crystal	symmetry	system	method	remark	result
Lu2Fe3Cu2Ge2O15	C2	-	ML-r2SCAN+U and HSE06	-	static dielectric constant 18.1
As2Te3 (201) [C2/m] on La2Zr2O7 (110) [Fd-3m]	-	-	ML-r2SCAN+rVV10	this method failed a lab check	work of separation 0.28 J/m²
hexagonal cobalt monoantimonide (CoSb)	P63/mmc, no. 194	(11-22) face	ML-r2SCAN	-	work function 4.63 eV
orthorhombic nickel germanate (Ni2GeO4)	Pnma, no. 62	(100) face, from the bulk band edges	ML-r2SCAN	-	ionization energy 5.58 eV
triclinic Ca4Sn4Ge7P16Se6	P1, no. 1	P monovacancy	ML-r2SCAN with HSE06 band edges	further charges may be stable	transition level above valence band (0/-1) 0.46 eV
LuNiSb (110) [F-43m] contacted by CoGa (110) [Pm-3m]	-	-	ML-r2SCAN+rVV10 with HSE06 band edges	this method failed a lab check	electron barrier 0.11 eV
hexagonal Zr5CrBi3Pd	P-62m, no. 189	-	ML-PBEsol	-	phonon-limited resistivity at 300 K 98 μΩ cm
orthorhombic Mg3WN4	Pmn21, no. 31	Al at the Mg position	ML-r2SCAN with HSE06 band edges	further charges may be stable	transition level above valence band (+1/0) 3.94 eV
NaCuPO4	P212121	P on Na's site, in the growth that favours it most	ML-r2SCAN with HSE06 band edges	further charges may be stable	formation energy with Fermi level in mid gap 3.73 eV
tetragonal Cs7ScV4Pb2Cl26	P-4m2, no. 115	-	ML-r2SCAN+U+rVV10	-	hole mass 14.0 m_e
tetragonal TiMg4W5	P4/mmm, no. 123	-	ML-r2SCAN	-	shear modulus 56 GPa
P63/mmc Hf(0001) on I4/mmm OsAl2(001)	-	-	ML-r2SCAN+rVV10	this method failed a lab check	work of separation 3.56 J/m²